# Properties predicted by machine learning for possibly hypothetical materials

We ran ML-r2SCAN on Hg2Pt3O8 (space group C2/m) and found that its band gap Eg neglecting spin-orbit coupling (r2SCAN) is 0.92 eV.
When CsHgNpTe3 (space group Cmcm) is calculated with ML-r2SCAN, the band gap Eg neglecting spin-orbit coupling (r2SCAN) is 0.75 eV.
When C9H23N3Si (space group P-1) is calculated with ML-r2SCAN, the band gap Eg neglecting spin-orbit coupling (r2SCAN) is 4.50 eV.
When K2Sr2US6 (space group C2/m) is calculated with ML-r2SCAN, the band gap Eg neglecting spin-orbit coupling (r2SCAN) is 1.32 eV.
When AgInGe2O6 (space group C2/c) is calculated with ML-r2SCAN, the band gap Eg neglecting spin-orbit coupling (r2SCAN) is 1.15 eV.
When HgGa2OS3 (space group P1) is calculated with ML-r2SCAN, the band gap Eg neglecting spin-orbit coupling (r2SCAN) is 1.78 eV.
We ran ML-r2SCAN on Hg3CrO6 (space group P-1) and found that its band gap Eg neglecting spin-orbit coupling (r2SCAN) is 1.48 eV.
When KTaSe2 (space group P6_3/mmc) is calculated with ML-r2SCAN, the band gap Eg neglecting spin-orbit coupling (r2SCAN) is 0.88 eV.
We ran ML-r2SCAN on Cs3KAu2Bi2 (space group Pm) and found that its band gap Eg neglecting spin-orbit coupling (r2SCAN) is 1.17 eV.
When K6HgS4 (space group P6_3mc) is calculated with ML-r2SCAN, the band gap Eg neglecting spin-orbit coupling (r2SCAN) is 2.09 eV.
When C8H12Br2F5SRe (space group P-1) is calculated with ML-r2SCAN, the band gap Eg neglecting spin-orbit coupling (r2SCAN) is 2.07 eV.
We ran ML-r2SCAN on Ba24Sr11CuO36 (space group P-1) and found that its band gap Eg neglecting spin-orbit coupling (r2SCAN) is 1.12 eV.
We ran ML-r2SCAN on Rb2LiLaAt6 (space group Fm-3m) and found that its band gap Eg neglecting spin-orbit coupling (r2SCAN) is 3.08 eV.
When Cs9Cu7GeTe18 (space group P-1) is calculated with ML-r2SCAN, the band gap Eg neglecting spin-orbit coupling (r2SCAN) is 0.84 eV.
We ran ML-r2SCAN on Tl3USe4 (space group P2/c) and found that its band gap Eg neglecting spin-orbit coupling (r2SCAN) is 0.78 eV.
We ran ML-r2SCAN on CrPSeS3 (space group C2/m) and found that its band gap Eg neglecting spin-orbit coupling (r2SCAN) is 1.44 eV.